| crystal | symmetry | case | theory | result |
|---|---|---|---|---|
| Na2YPuO6 | R3 | (0001) face | an ML model of the study of adsorption in HSE06+D4 (starting from r2SCAN's structures) | adsorption energy of NH3 by HSE06+D4 -1.10 eV |
| Pa2Ga17 | R-3m | (0001) face | ML-RPBE | adsorption energy of OH by RPBE -0.34 eV |
| Ni2SAlC | P4/mmm | (112) face | ML-RPBE | adsorption energy of H by RPBE -0.38 eV |
| RhPd2Ga | P4/mmm | (110) face | an ML model of the study of adsorption in HSE06 (starting from r2SCAN's structures) | adsorption energy of F by HSE06 0.13 eV |
| RhTlPb | Fmmm | (100) face | ML-RPBE | adsorption energy of NH2 by RPBE 0.54 eV |
| YLaO3 | Ibca | (111) surface | an ML model of the study of adsorption in HSE06 (starting from r2SCAN's structures) | adsorption energy of F by HSE06 0.14 eV |
| Lu2Ca3Se6S2 | C2/m | (11-1) face | an ML model of the study of adsorption in HSE06+D4 (starting from r2SCAN's structures) | adsorption energy of OH by HSE06+D4 0.30 eV |
| PbSm2Se4 | Pnma | (100) face | an ML model of the study of adsorption in HSE06+D4 (starting from r2SCAN+rVV10's structures) | adsorption energy of O by HSE06+D4 1.23 eV |
| YPdAl | P-62m | (20-21) face | ML-r2SCAN meta-GGA | adsorption energy of F by r2SCAN -2.78 eV |
| Zr3GeO | Cmcm | (100) surface | ML-RPBE | adsorption energy of H by RPBE -1.07 eV |
| ThW2Si2C | P4/mmm | (110) surface | an ML model of the study of adsorption in HSE06 (starting from r2SCAN's structures) | adsorption energy of CO by HSE06 -2.06 eV |
| LaInOSe2 | Aem2 | (110) face | ML-r2SCAN meta-GGA | adsorption energy of H by r2SCAN 0.16 eV |